# ML estimates for possibly hypothetical materials

When V3SbO10 (Pc) is calculated with ML-r2SCAN, quasi-harmonic to first order, the mean linear thermal expansion at 300 K by r2SCAN is 9.1 10⁻⁶/K. When ThIn₃W₁₅N₁₃ (thorium indium tungsten nitride) (Cmmm) is calculated with ML-r²SCAN, the mean linear thermal expansion at 300 K is 5.5 ppm/K. We ran ML-r²SCAN on Sc₄MgPt₅ intermetallic (P4/mmm) and found that its mean linear thermal expansion at 300 K is 11.9 ppm/K. When V₃Cr₃ZrSi (vanadium chromium zirconium silicide) (Ia3̄) is calculated with ML-r2SCAN, quasi-harmonic to first order, the mean linear thermal expansion at 300 K by r2SCAN is 8.6 10⁻⁶/K. When Bi₂Pb₂O₇ (bismuth lead oxide) (Fd3̄m) is calculated with ML-r2SCAN, quasi-harmonic to first order, the mean linear thermal expansion at 300 K by r2SCAN is 11.4 10⁻⁶/K. We ran ML-r²SCAN on GdY2Ge3Au6 (Cmcm) and found that its mean linear thermal expansion at 300 K is 14.7 ppm/K. When Mn₃InB (manganese indium boride) (Pm3̄m) is calculated with ML-r²SCAN, the mean linear thermal expansion at 300 K is 12.5 ppm/K. We ran ML-r2SCAN, quasi-harmonic to first order on Sc₃AlC (scandium aluminum carbide) (Pm3̄m) and found that its mean linear thermal expansion at 300 K by r2SCAN is 7.4 10⁻⁶/K. We ran ML-r²SCAN on Hf₂MoO₇ (hafnium molybdenum oxide) (P1̄) and found that its mean linear thermal expansion at 300 K is 5.7 ppm/K. We ran ML-r2SCAN, quasi-harmonic to first order on ScNiCu (Cmcm) and found that its mean linear thermal expansion at 300 K by r2SCAN is 13.2 10⁻⁶/K. We ran ML-r2SCAN, quasi-harmonic to first order on Ba2NaLiCo4S9 (C2/m) and found that its mean linear thermal expansion at 300 K by r2SCAN is 15.0 10⁻⁶/K. We ran ML-r²SCAN on LiAlAs₂ (lithium aluminum arsenide) (Pca2₁) and found that its mean linear thermal expansion at 300 K is 16.9 ppm/K. We ran ML-r2SCAN+rVV10, quasi-harmonic to first order on Tl₂RhIrS₄ (thallium rhodium iridium sulfide) (R3̄m) and found that its mean linear thermal expansion at 300 K by r2SCAN is 12.0 10⁻⁶/K. We ran ML-r2SCAN, quasi-harmonic to first order on Ni2AuP (P-31m) and found that its mean linear thermal expansion at 300 K by r2SCAN is 14.4 10⁻⁶/K. We ran ML-r2SCAN, quasi-harmonic to first order on La₂HfN₃ (lanthanum hafnium nitride) (P4/nmm) and found that its mean linear thermal expansion at 300 K by r2SCAN is 7.6 10⁻⁶/K. We ran ML-r²SCAN on Er₃Ti₆AlW₂₀C₂₇ (P2/m) and found that its mean linear thermal expansion at 300 K is 5.3 ppm/K. When Sr₇ZrW₄N₁₆ (strontium zirconium tungsten nitride) (Pm) is calculated with ML-r2SCAN, quasi-harmonic to first order, the mean linear thermal expansion at 300 K by r2SCAN is 8.1 10⁻⁶/K. When La₂P (lanthanum phosphide) (R3̄m) is calculated with ML-r2SCAN+rVV10, the mean linear thermal expansion at 300 K is 8.8 ppm/K. When MgCdTe₂ (magnesium cadmium telluride) (P4̄m2) is calculated with ML-r2SCAN+rVV10, the mean linear thermal expansion at 300 K is 4.8 ppm/K. We ran ML-r2SCAN, quasi-harmonic to first order on La₂NiO₅ (lanthanum nickel oxide) (P2₁/c) and found that its mean linear thermal expansion at 300 K by r2SCAN is 8.3 10⁻⁶/K. When Fe3Hf (Fm-3m) is calculated with ML-r2SCAN, quasi-harmonic to first order, the mean linear thermal expansion at 300 K by r2SCAN is 11.3 10⁻⁶/K. We ran ML-r²SCAN on Y₁₂GeO₂₀ (I23) and found that its mean linear thermal expansion at 300 K is 9.7 ppm/K. When Sr₆Si₂GeO₁₂ (P2₁) is calculated with ML-r2SCAN, quasi-harmonic to first order, the mean linear thermal expansion at 300 K by r2SCAN is 11.0 10⁻⁶/K. When CaSc₂MnSi₅ (calcium scandium manganese silicide) (I2₁2₁2₁) is calculated with ML-r2SCAN, quasi-harmonic to first order, the mean linear thermal expansion at 300 K by r2SCAN is 12.1 10⁻⁶/K. We ran ML-r2SCAN, quasi-harmonic to first order on scandium niobate (C2/c) and found that its mean linear thermal expansion at 300 K by r2SCAN is 9.7 10⁻⁶/K. When HfC2O5 (P1) is calculated with ML-r²SCAN, the mean linear thermal expansion at 300 K is 7.0 ppm/K. We ran ML-r²SCAN on YGaO₃ (yttrium gallium oxide) (Pnma) and found that its mean linear thermal expansion at 300 K is 7.9 ppm/K. We ran ML-r²SCAN on Ga₂Ge₃Ir₁₀ (P2₁) and found that its mean linear thermal expansion at 300 K is 7.5 ppm/K. We ran ML-r2SCAN+rVV10 on calcium thiogallate (Imma) and found that its mean linear thermal expansion at 300 K is 8.6 ppm/K. We ran ML-r²SCAN on ScAgZn₂ intermetallic (Fm3̄m) and found that its mean linear thermal expansion at 300 K is 17.5 ppm/K. We ran ML-r²SCAN on LiFe4N4 (P-4) and found that its mean linear thermal expansion at 300 K is 7.5 ppm/K. We ran ML-r²SCAN on Al35O3N33 (P3m1) and found that its mean linear thermal expansion at 300 K is 3.2 ppm/K.